In place of calculations or measurements, all entries below give a machine-learned model's estimate of what the named method would yield. Some random noise has been added.

Our estimated r²SCAN estimate of the interfacial segregation energy for a single manganese interstitial in the interfacial region of Ti<sub>0.8</sub>Zr<sub>0.2</sub>O<sub>2</sub>/Ge(001) (remark: an idealized interface; a learned potential made the glass) is -1.58 eV.
Within estimated r²SCAN, the segregation energy (final minus initial energy as the dopant leaves the semiconductor interior for the best interface site) for an interface between Zr and Ge(111) containing substitutional arsenic on the Ge site (remark: an idealized interface) comes to -1.53 eV.
The estimated r²SCAN functional places the interface segregation energy (lowest-energy interface site minus semiconductor bulk site) for arsenic occupying one Si site at the Si(110) face beneath a layer of PtAl<sub>2</sub> (remark: an idealized interface) at about -0.8 eV.
At the estimated r²SCAN level, the solute segregation energy (energy with the dopant at its preferred interface site less that with it in the semiconductor) for magnesium on a host lattice site at the Ta<sub>0.6</sub>Si<sub>0.4</sub>O<sub>2.3</sub>/Si(001) interface (remark: an idealized interface; a learned potential made the glass) is about -1.58 eV.
This section concerns one lithium atom in an interstitial position sitting between the Hf<sub>5</sub>Ge<sub>3</sub> film and the SiGe(001) surface (remark: an idealized interface), whose interface segregation energy (lowest-energy interface site minus semiconductor bulk site) in estimated r²SCAN is about -0.44 eV.
